A fitted model's guesses for real and hypothetical materials (not first-principles results).

[ML-r²SCAN with HSE06's shift] amorphous P9Ge11Te80 (remark: a learned potential made the glass; this method failed a lab check): estimated Tauc gap = 0.54 eV
[ML-r²SCAN with HSE06's shift] amorphous 41.6SiO2–32.6BaO–12.4Al2O3–13.5HfO2 (mol%) (remark: a learned potential made the glass; this method failed a lab check): estimated Tauc gap = 6.06 eV
[ML-r²SCAN with HSE06's shift] a-Sb58Te42 (remark: a learned potential made the glass; this method failed a lab check): estimated Tauc gap = 0.38 eV
[ML-r²SCAN with HSE06's shift] amorphous Co60Zr40 oxynitride with 22% N (remark: a learned potential made the glass; this method failed a lab check): estimated Tauc gap = 3.40 eV
[ML-r²SCAN with HSE06's shift] amorphous 69.5Bi2O3–30.5SiO2 (mol%) (remark: a learned potential made the glass; this method failed a lab check): estimated Tauc gap = 3.35 eV
[ML-r²SCAN with HSE06's shift] amorphous Si84Zn16 oxynitride with 44% N (remark: a learned potential made the glass; this method failed a lab check): estimated Tauc gap = 4.55 eV
[ML-r²SCAN with HSE06's shift] a-Al0.6Hf0.19Si0.11Sc0.1O0.774N0.584 (remark: a learned potential made the glass; this method failed a lab check): estimated Tauc gap = 4.17 eV
[ML-r²SCAN with HSE06's shift] a-Si0.83Ge0.17O1.556N0.296 (remark: a learned potential made the glass; this method failed a lab check): estimated Tauc gap = 5.11 eV
[ML-r²SCAN with HSE06's shift] amorphous 83HfO2–11.7Sc2O3–5.3La2O3 (mol%) (remark: a learned potential made the glass; this method failed a lab check): estimated Tauc gap = 5.48 eV
[ML-r²SCAN with HSE06's shift] amorphous Al93Y7 oxynitride with 94% N (remark: a learned potential made the glass; this method failed a lab check): estimated Tauc gap = 3.77 eV
[ML-r²SCAN with HSE06's shift] a-Zn51Sb19Te30 (remark: a learned potential made the glass; this method failed a lab check): estimated Tauc gap = 1.12 eV
[ML-r²SCAN with HSE06's shift] amorphous Al43Si34La23 oxide (remark: a learned potential made the glass; this method failed a lab check): estimated Tauc gap = 6.45 eV
[ML-r²SCAN with HSE06's shift] a-Bi27Sb53Te20 (remark: a learned potential made the glass; this method failed a lab check): estimated Tauc gap = 0.39 eV
[ML-r²SCAN with HSE06's shift] a-Si10Se56As34 (remark: a learned potential made the glass; this method failed a lab check): estimated Tauc gap = 1.68 eV
[ML-r²SCAN with HSE06's shift] amorphous Ge63Ca25Al12 oxynitride with 44% N (remark: a learned potential made the glass; this method failed a lab check): estimated Tauc gap = 3.71 eV
[ML-r²SCAN with HSE06's shift] amorphous La71Ti20Y9 oxide (remark: a learned potential made the glass; this method failed a lab check): estimated Tauc gap = 4.70 eV
[ML-r²SCAN with HSE06's shift] a-As41Si16Te43 (remark: a learned potential made the glass; this method failed a lab check): estimated Tauc gap = 0.89 eV
[ML-r²SCAN with HSE06's shift] amorphous 38Y2O3–35Ta2O5–27La2O3 (mol%) (remark: a learned potential made the glass; this method failed a lab check): estimated Tauc gap = 5.10 eV
[ML-r²SCAN with HSE06's shift] amorphous 63SiO2–18.5Y2O3–18.5Al2O3 (mol%) (remark: a learned potential made the glass; this method failed a lab check): estimated Tauc gap = 6.40 eV
[ML-r²SCAN with HSE06's shift] a-Ta46P16Ca14Te24 (remark: a learned potential made the glass; this method failed a lab check): estimated Tauc gap = 2.25 eV
[ML-r²SCAN with HSE06's shift] amorphous As50Te28Se22 (remark: a learned potential made the glass; this method failed a lab check): estimated Tauc gap = 0.93 eV
[ML-r²SCAN with HSE06's shift] amorphous Zn oxynitride with 5% N (remark: a learned potential made the glass; this method failed a lab check): estimated Tauc gap = 2.05 eV
[ML-r²SCAN with HSE06's shift] a-Sn48Ge22Se30 (remark: a learned potential made the glass; this method failed a lab check): estimated Tauc gap = 0.27 eV
[ML-r²SCAN with HSE06's shift] amorphous 37.1Al2O3–48.6SnO2–5.7Ga2O3–8.6ZrO2 (mol%) (remark: a learned potential made the glass; this method failed a lab check): estimated Tauc gap = 3.61 eV
[ML-r²SCAN with HSE06's shift] amorphous Ga50As27Se23 (remark: a learned potential made the glass; this method failed a lab check): estimated Tauc gap = 1.11 eV
[ML-r²SCAN with HSE06's shift] amorphous Ta51Ga20Ba14Ge15 oxide (remark: a learned potential made the glass; this method failed a lab check): estimated Tauc gap = 4.91 eV
[ML-r²SCAN with HSE06's shift] a-Sb31Ge30S39 (remark: a learned potential made the glass; this method failed a lab check): estimated Tauc gap = 0.59 eV
[ML-r²SCAN with HSE06's shift] amorphous Al75Si20Ca5 oxide (remark: a learned potential made the glass; this method failed a lab check): estimated Tauc gap = 5.87 eV
[ML-r²SCAN with HSE06's shift] a-Ge32Sb10Se46Te12 (remark: a learned potential made the glass; this method failed a lab check): estimated Tauc gap = 1.02 eV
[ML-r²SCAN with HSE06's shift] amorphous 75Ta2O5–25P2O5 (mol%) (remark: a learned potential made the glass; this method failed a lab check): estimated Tauc gap = 4.72 eV
[ML-r²SCAN with HSE06's shift] a-Sb29Ga20S41Se10 (remark: a learned potential made the glass; this method failed a lab check): estimated Tauc gap = 1.08 eV
[ML-r²SCAN with HSE06's shift] a-Si0.45La0.36Al0.19O1.298N0.285 (remark: a learned potential made the glass; this method failed a lab check): estimated Tauc gap = 4.94 eV